Machine-learning estimates, not calculations

According to surrogate r2SCAN+rVV10, MgTe (10$\bar{1}$0) [P6$_{3}$mc] grown on GaO$_{2}$H (100) [Pnma] has a work of separation of 0.42 J/m2.
At the surrogate r2SCAN+rVV10 level, SrNbO$_{3}$ (010) [Pnma] grown on Pt (100) [Fm$\bar{3}$m] shows a work of separation of 3.61 J/m2.
At the surrogate r2SCAN+rVV10 level, PtSi (011) [Pnma] grown on MgAg (100) [Pm$\bar{3}$m] shows a work of separation of 2.1 J/m2.
At the surrogate r2SCAN+rVV10 level, VN (100) [Fm$\bar{3}$m] grown on PdCoO$_{2}$ (01$\bar{1}$5) [R$\bar{3}$m] shows a work of separation of 2.19 J/m2.
At the surrogate r2SCAN+rVV10 level, Au (111) [Fm$\bar{3}$m] grown on SiO$_{2}$ (001) [P4$_{1}$2$_{1}$2] (remark: this method failed a lab check: work of separation) shows a work of separation of 0.99 J/m2.
According to surrogate r2SCAN+rVV10, Au (100) [Fm$\bar{3}$m] grown on TaSi$_{2}$ (10$\bar{1}$0) [P6$_{4}$22] has a work of separation of 2.9 J/m2.
At the surrogate r2SCAN+rVV10 level, B$_{6}$P (10$\bar{1}$1) [R$\bar{3}$m] grown on BaF$_{2}$ (110) [Fm$\bar{3}$m] shows a work of separation of 0.49 J/m2.
At the surrogate r2SCAN+rVV10 level, Y (0001) deposited on BaWO$_{4}$ (101) (remark: this method failed a lab check: a work of adhesion's change between two substrates) shows a work of separation of 0.99 J/m2.